ML-r²SCAN gives a CdLu/a-HfO<sub>2</sub> gate stack (remark: a learned potential made the glass) an unrelaxed W<sub>ad</sub> of 3.16 J/m^2.
ML-r²SCAN gives rhombohedral GaFe(BO<sub>3</sub>)<sub>2</sub> (#148) a bulk elastic modulus of 204 GPa.
ML-r²SCAN+rVV10 with HSE06 band edges predicts that Al(111) on top of K-terminated cubic perovskite-type KMgF<sub>3</sub>(001) has a Schottky barrier height for electrons of 3.66 eV.
ML-r²SCAN predicts that Ba5Sr5Si6 (I4/mcm) has a bare plasma frequency ω<sub>pl</sub> of 0.77 eV.
ML-r²SCAN+rVV10 gives the (20-1) face of monoclinic YPt<sub>2</sub>SnBi (#11) a workfunction of 4.05 eV.
ML-r²SCAN+rVV10 with HSE06 band edges gives ML SnS<sub>2</sub> contacted by Tl(0001) (remark: this method failed a lab check) a Schottky barrier height for electrons of 0.15 eV.
ML-r²SCAN gives the (0001) face of trigonal RbPd<sub>2</sub>As<sub>2</sub> (#143) a workfunction of 1.46 eV.
ML-r²SCAN gives hexagonal K<sub>2</sub>Sr (#194) an electron-phonon resistivity at 300 K of 14.9 uOhm cm.
ML-r²SCAN gives orthorhombic Y<sub>3</sub>VSi<sub>7</sub> (#63) a predicted band-gap energy of 0.00 eV.
ML-r²SCAN+rVV10 predicts that rhombohedral Sc<sub>12</sub>Ge<sub>3</sub>PdO<sub>24</sub> (#148) (at a temperature of 300 K) has a phonon thermal conductivity of the isotopically pure crystal of 5.9 W/(m K).
ML-r²SCAN predicts that trigonal Hf<sub>3</sub>Al<sub>7</sub>Tl<sub>6</sub>In<sub>3</sub> (#156) has a predicted band-gap energy of 0.00 eV.
ML-r²SCAN with HSE06 band edges gives a missing S atom (VS) in tetragonal ordered Zn<sub>0.8</sub>Cd<sub>0.2</sub>S (#119) (growth conditions most conducive to defect formation) (remark: further charges may be stable) an E<sub>form</sub> (E<sub>F</sub> at midgap) of 1.60 eV.
ML-HSE gives Ta on Ga's site in GaTaO4 (P2/c) (remark: further charges may be stable) an acceptor level (0/−1) above E<sub>v</sub> of 4.95 eV.
ML-r²SCAN gives melt-quenched amorphous AlBH (atomic ratio Al:B:H = 15:42:43, 2.141 g/cm3) (remark: a learned potential made the glass) a dielectric constant κ (static) of 11.1.
ML-r²SCAN with HSE06's shift predicts that melt-quenched amorphous Si–Al–O–N (20.6 at.% Si, 18.2 at.% Al, 46.5 at.% O and 14.7 at.% N) (remark: a learned potential made the glass; this method failed a lab check) has a predicted Tauc gap of 5.57 eV.
ML-HSE06 + SOC predicts that the Al<sub>0.0625</sub>Ga<sub>0.9375</sub>As<sub>0.375</sub>P<sub>0.625</sub>/AlGaAs (Al content 87.5%) heterojunction grown on InP(110) (remark: this method failed a lab check) has a ΔE<sub>v</sub> (Al<sub>0.0625</sub>Ga<sub>0.9375</sub>As<sub>0.375</sub>P<sub>0.625</sub> relative to Al<sub>0.875</sub>Ga<sub>0.125</sub>As) of 0.30 eV.
ML-r²SCAN predicts that Sc2Ni2Mo2PdC4 (Pmm2) has a modulus of rigidity of 107 GPa.
an ML model of an optimally tuned hybrid with spin-orbit coupling predicts that TiSnO4 (Cmmm) has a predicted band-gap energy of 3.81 eV.
ML-r²SCAN predicts that CaSc6Se8 (Fm-3m) has a predicted band-gap energy of 0.00 eV.
ML-HSE predicts that a S-on-La antisite (SLa) in orthorhombic RbLaZnS<sub>3</sub> (#63) (remark: further charges may be stable) has a donor level (+1/0) above E<sub>v</sub> of 1.17 eV.
ML-r²SCAN gives a NiHf/a-Al<sub>2</sub>O<sub>3</sub> gate stack (remark: a learned potential made the glass) an unrelaxed W<sub>ad</sub> of 3.05 J/m^2.
ML-r²SCAN with HSE06 band edges predicts that CoPt<sub>3</sub> in contact with ZnO(0001) (remark: this method failed a lab check) has a Schottky barrier height for electrons of 0.97 eV.
ML-r²SCAN gives CaYCuS3 (P21/m) a r2SCAN high-frequency relative permittivity of 6.10.
ML-HSE06 + SOC gives the MgS<sub>0.25</sub>Se<sub>0.6875</sub>Te<sub>0.0625</sub>/InP heterojunction grown on In<sub>0.8125</sub>Al<sub>0.1875</sub>P(001) (remark: this method failed a lab check) a ΔE<sub>v</sub> (MgS<sub>0.25</sub>Se<sub>0.6875</sub>Te<sub>0.0625</sub> relative to InP) of -1.04 eV.
ML-r²SCAN predicts that the (010) face of monoclinic MgSn<sub>2</sub>O<sub>5</sub> (#9) has a valence band maximum below the vacuum level of 6.78 eV.
ML-r²SCAN+rVV10 predicts that hexagonal K<sub>5</sub>AuAs<sub>2</sub> (#194) has a hole mass of 3.2 m0.
ML-r²SCAN and r²SCAN+rVV10 gives cubic Ag<sub>3</sub>SbS<sub>4</sub> (#217) a high-frequency dielectric constant of 7.98.
ML-r²SCAN with hybrid band edges gives the interface between a-Tm<sub>0.8</sub>P<sub>0.2</sub>O<sub>1.7</sub> and 4H-SiC (remark: a learned potential made the glass; this method failed a lab check; 4f levels left out) a conduction band offset (barrier for electrons) of 1.05 eV.
ML-r²SCAN+rVV10 gives amorphous H38Si39C23 at 2.631 g/cm³ (remark: a learned potential made the glass) a formation energy relative to the pure elements of 0.14 eV atom⁻¹.
ML-HSE06 + SOC predicts that the GaAsSb (Sb content 68.75%)/InAlAs (In content 6.25%) heterojunction grown on GaP(001) (remark: this method failed a lab check) has a ΔE<sub>c</sub> (In<sub>0.0625</sub>Al<sub>0.9375</sub>As relative to GaAs<sub>0.3125</sub>Sb<sub>0.6875</sub>) of -0.15 eV.
ML-r²SCAN gives Na2HgSnS4 (P4/n) a bulk elastic modulus of 23.7 GPa.
ML-HSE06 + SOC predicts that the GaAs/GaAsP (P content 25%) heterojunction grown on AlAs<sub>0.25</sub>P<sub>0.75</sub>(001) (remark: this method failed a lab check) has a ΔE<sub>c</sub> (GaAs<sub>0.75</sub>P<sub>0.25</sub> relative to GaAs) of 0.13 eV.